Output of a DFT surrogate for materials that may not exist (not calculations).

Within ML-HSE06 + SOC, the interface of CdSe with CdSe0.75Te0.25 (substrate: Zn0.5625Cd0.4375Se(001)) (remark: this method failed a lab check) is found to have a valence band offset ΔE_v (positive if lower in CdSe0.75Te0.25) of -0.4 eV. the interface of AlAs0.6875P0.3125 with MgS (substrate: InP(001)) was studied in ML-HSE06 + SOC (remark: this method failed a lab check), where its valence band offset ΔE_v (positive if lower in MgS) equals 2.0 eV. Within ML-HSE06 + SOC, the interface of MgTe with Hg0.3125Mg0.6875Se0.1875Te0.8125 (substrate: MgSe0.1875Te0.8125(110)) (remark: this method failed a lab check) is found to have a valence band offset ΔE_v (positive if lower in Hg0.3125Mg0.6875Se0.1875Te0.8125) of -0.4 eV. Within ML-HSE06 + SOC, the interface of In0.4375Al0.5625As with In0.6875Al0.3125As0.5625P0.4375 (substrate: GaAs(001)) (remark: this method failed a lab check) is found to have a valence band offset ΔE_v (positive if lower in In0.6875Al0.3125As0.5625P0.4375) of 0.0 eV. the interface of In0.1875Ga0.8125As0.3125Sb0.6875 with In0.1875Ga0.8125Sb (substrate: In0.75Ga0.25As(110)) was studied in ML-HSE06 + SOC (remark: this method failed a lab check), where its valence band offset ΔE_v (positive if lower in In0.1875Ga0.8125Sb) equals -0.3 eV. the interface of In0.75Ga0.25As with In0.25Al0.5625Ga0.1875As0.3125Sb0.6875 (substrate: InP(001)) was studied in ML-HSE06 + SOC (remark: this method failed a lab check), where its valence band offset ΔE_v (positive if lower in In0.25Al0.5625Ga0.1875As0.3125Sb0.6875) equals -0.4 eV. Within ML-HSE06 + SOC, the interface of In0.375Ga0.625As with Al0.4375Ga0.5625As (substrate: GaAs(001)) (remark: this method failed a lab check) is found to have a valence band offset ΔE_v (positive if lower in Al0.4375Ga0.5625As) of 0.4 eV. the interface of GaAs with Al0.25Ga0.75As0.25P0.75 (substrate: GaP(110)) was studied in ML-HSE06 + SOC (remark: this method failed a lab check), where its valence band offset ΔE_v (positive if lower in Al0.25Ga0.75As0.25P0.75) equals 0.7 eV. Within ML-HSE06 + SOC, the interface of Al0.0625Ga0.9375As0.3125P0.6875 with GaP (substrate: GaAs(001)) (remark: this method failed a lab check) is found to have a valence band offset ΔE_v (positive if lower in GaP) of 0.1 eV. Within ML-HSE06 + SOC, Zn0.3125Cd0.6875Se/In0.6875Al0.3125P on AlP(110) (remark: this method failed a lab check) is found to have a valence band offset ΔE_v (positive if lower in In0.6875Al0.3125P) of -0.1 eV. InAs/In0.625Al0.375As0.9375P0.0625 on CdS0.9375Te0.0625(110) was studied in ML-HSE06 + SOC (remark: this method failed a lab check), where its valence band offset ΔE_v (positive if lower in In0.625Al0.375As0.9375P0.0625) equals 0.4 eV. Al0.875Ga0.125Sb/Al0.625Ga0.375Sb on Hg0.625Mg0.375Se(001) was studied in ML-HSE06 + SOC (remark: this method failed a lab check), where its valence band offset ΔE_v (positive if lower in Al0.625Ga0.375Sb) equals -0.1 eV.